{"compound": "CsGeSe2", "space_group": "C2/m, monoclinic", "method": "ML-r2SCAN", "static k value": 8.0}
{"compound": "metallic rhodium", "space_group": "Im-3m, cubic", "system": "dilute limit of Si doping", "method": "ML-r2SCAN", "heat of solution ΔH_sol from the pure element [eV]": -1.67}
{"compound": "silver vanadium trioxide", "space_group": "Cm, monoclinic", "system": "Zn_V", "method": "ML-DD-RSH-CAM", "remark": "further charges may be stable", "transition level ε(1+/0) measured from the VBM [eV]": 0.71}
{"compound": "AgCuInGaTe4", "space_group": "I-4", "system": "Ni on Ag's site", "method": "ML-HSE06", "remark": "further charges may be stable", "transition level ε(1+/0) measured from the VBM [eV]": 0.26}
{"compound": "Ta2O5 (100)/Pb (001) interface", "method": "ML-r²SCAN+rVV10 with HSE06 band edges", "n-type SBH [eV]": 0.40}
{"compound": "amorphous Ge18Si13S34Se35", "method": "an ML model of a learned potential", "volumetric mass density [g/cc]": 2.83}
{"compound": "a-LaTaO4/Si heterojunction", "method": "ML-r²SCAN with hybrid band edges", "remark": "a learned potential made the glass; this method failed a lab check", "conduction-band offset (insulator minus the semiconductor) [eV]": 1.46}
{"compound": "MgS1−xSex (x = 0.625)/InxGa1−xAs (x = 0.8125) interface on InP(001)", "method": "ML-HSE06 + SOC", "remark": "this method failed a lab check", "conduction-band offset (second layer minus the first layer) [eV]": -1.22}
{"compound": "Ge9C3I2N6O12", "space_group": "P2_1/m, monoclinic", "method": "ML-r2SCAN", "rigidity modulus [GPa]": 10.8}
{"compound": "CaBi2PdO6", "space_group": "R3", "method": "ML-r2SCAN", "hole effective mass [m₀]": 3.7}
{"compound": "amorphous As48Al28Sc24 oxide", "method": "ML-HSE06", "remark": "a learned potential made the glass", "predicted bandgap with tail states [eV]": 4.93}
{"compound": "Ru7Cu2Sm3", "space_group": "R-3m, rhombohedral", "system": "v_Cu (q = 0), Cu-rich", "method": "ML-r2SCAN", "defect formation enthalpy ΔHf [eV]": 1.33}
{"compound": "Sn2In3Cs3Br10", "space_group": "P2_12_12_1, orthorhombic", "method": "ML-r²SCAN+rVV10", "predicted band-gap energy [eV]": 2.20}
{"compound": "α-MoGe2 (101)/rhombohedral AgScO2 (0001) contact", "method": "ML-r²SCAN+rVV10 with HSE06 band edges", "remark": "this method failed a lab check", "n-type SBH [eV]": 2.56}
{"compound": "BaCoMo2O8", "space_group": "C2/m, monoclinic", "method": "ML-r2SCAN", "static k value": 10.0}
{"compound": "Zr3CeO8", "space_group": "P-1, triclinic", "system": "v_Zr", "method": "ML-HSE06", "remark": "further charges may be stable", "transition level ε(1+/0) measured from the VBM [eV]": 1.33}
{"compound": "ReSr2LiN4", "space_group": "P2_1/m, monoclinic", "method": "ML-r2SCAN", "conduction-band effective mass [m₀]": 0.78}
{"compound": "AlCuY2O6", "space_group": "P2_1/c, monoclinic", "method": "ML-r2SCAN", "rigidity modulus [GPa]": 103}
{"compound": "bilayer MgB2Se6", "method": "ML-r²SCAN+rVV10", "remark": "this method failed a lab check", "ideal work of separation [J m⁻²]": 0.264}
{"compound": "Fd-3m ZrW2(100) on R32 Ni3Se2(10-11)", "method": "ML-r²SCAN+rVV10", "remark": "this method failed a lab check", "work of separation W_sep [J m⁻²]": 3.65}
{"compound": "In7AlAs8", "space_group": "F-43m", "system": "interstitial H", "method": "ML-DD-RSH-CAM", "remark": "further charges may be stable", "transition level ε(1+/0) measured from the VBM [eV]": 0.73}
{"compound": "Lu2Ge2O7", "space_group": "C2/m", "system": "Lu and Ge on each other's sites, charge: 0", "method": "ML-r2SCAN", "ΔE for site exchange of a nearby atom pair [eV]": 3.28}
{"compound": "monolayer ZrNCl on HfSiS", "method": "ML-r²SCAN+rVV10", "unrelaxed work of adhesion [J m⁻²]": 0.24}
{"compound": "Re3Sm2YbBa6O18", "space_group": "P6_3/mmc, hexagonal", "method": "ML-HSE06", "remark": "4f levels left out", "predicted band-gap energy [eV]": 0.85}